Output of a DFT surrogate (not simulated directly).

[an ML model of a dielectric-dependent hybrid + spin-orbit coupling] PbHfO3/Sr0.5Ba0.5TiO3 on SrTiO3(001) (remark: this method failed a lab check): CBM of Sr0.5Ba0.5TiO3 relative to PbHfO3 = -0.4 eV